At the ML-DFT-r2SCAN level, the (101) facet of OPt7 (I4/m, tetragonal) shows a workfunction of 5.66 eV. According to ML-HSE06 + spin-orbit coupling, the junction between Ga0.0625Al0.9375Sb and AlSb0.9375As0.0625, pseudomorphic on GaSb(001) (remark: this method failed a lab check) has a VBO (first layer − the second layer) of 0.07 eV. According to ML-r²SCAN and r²SCAN+rVV10, C3H3O2N4I (P-1, triclinic) has a low-frequency dielectric constant of 4.90. According to ML-r²SCAN+rVV10, the (01-11) facet of ordered Zr0.125Ti0.875Se1.75S0.25 (P-3, trigonal) has a workfunction of 5.56 eV. According to ML-DFT-r2SCAN, Hf5Si3 on Ga2AsSb(001) has a specific interfacial energy of 0.42 J m-2. At the ML-r²SCAN with HSE06 band edges level, Mn replacing vanadium (Mn_V) in Mg2N3V (Cmc21, orthorhombic) (remark: further charges may be stable) shows a transition level ε(1-/0) measured from the VBM of 2.26 eV. At the ML model of the study of a defect (r²SCAN+rVV10, against HSE06's band edges, with one trapped carrier's self-interaction removed) level, Br replacing Te (Br_Te) in ordered CdTe0.5Se0.5 (P-4m2, tetragonal) (remark: further charges may be stable) shows a defect formation energy at mid-gap under the most favorable growth conditions of -0.17 eV. At the ML-DFT-r2SCAN level, a-NiFeScB (atomic ratio Ni:Fe:Sc:B = 47:32:9:12) (remark: a learned potential made the glass; the modulus is about 15% above a fully relaxed glass's) shows a Young's modulus of 126 GPa.